Estimates, from a fitted model

For each compound: ML-estimated atomic volume [Å³]; ML-estimated elastic modulus E [gigapascals]; ML-estimated temperature of fusion [K]; ML-estimated thermal conductivity λ [W/(m K)]; ML-estimated formation enthalpy [eV/atom]
HgAl4P4S (R3m): 21 105 1734 5.5 -0.71
IBr5: 35 13.5 346 0.58 -0.15
ordered Sn0.5Ge0.5HgAs2: 26 68 837 2.02 -0.02
Ni2Rh: 12.0 246 1695 88 -0.01
CaFeHBr3: 24 29.3 779 1.32 -1.30
Hg3TeC5: 19.8 37.0 848 5.9 0.44
Mn4.85Co0.15C3: 9.5 274 1701 9.7 -0.10
Ag2HfF2S2O6 (Cmce): 14.3 40.9 803 0.78 -1.82
K2Si8O17: 12.9 127 1498 2.84 -3.07
KBCdO3: 13.7 71 1329 2.51 -2.12
CsP0.6As0.4H2O4: 14.9 26.9 730 0.97 -1.83
Ag2LiLaAl2O6: 12.8 125 1534 1.96 -2.52
YErO3: 14.3 193 2517 4.20 -3.93
DyTlPd0.92O0.08: 21 89 1446 9.7 -0.79
Nb3Sr2NaO10: 13.5 163 1738 1.54 -3.03
GdBe2Al5O11: 9.5 273 2019 5.8 -3.46
Al2Te2Co: 22 70 1230 6.7 -0.41
PbCrZnF9: 13.5 51 750 1.12 -2.47
PMo3Se8 (P-6m2): 21 64 1305 11.8 -0.63
Ba0.93Ca0.07ZrO3: 14.7 238 2779 5.1 -3.69
Sn3La5F: 29 75 1747 1.37 -1.32
Cu3.97K0.03NiSi2S7: 17.8 86 1178 1.54 -0.57
O13Zr: 15.0 26.9 409 1.75 -0.53
Na3S19P3Zn4H12: 18.8 24.5 649 1.14 -0.55
TeI2CsF5: 26 17.7 527 0.59 -1.79
Mg0.044Hf0.044Al0.7296Ga0.1824N (P6_3mc): 10.9 269 2323 11.4 -1.46
MoPrO4: 13.7 141 1830 2.99 -2.84
NdIn5Co: 23 99 1212 43.6 -0.34
Ga10GeCa3O20: 12.8 107 1799 3.29 -2.47
Ba2Na2Fe10H2O19: 12.3 114 1412 3.00 -1.88
Ta3S6Mn: 18.1 124 1693 5.1 -1.21
Ti2Te3: 25 79 1451 1.52 -0.86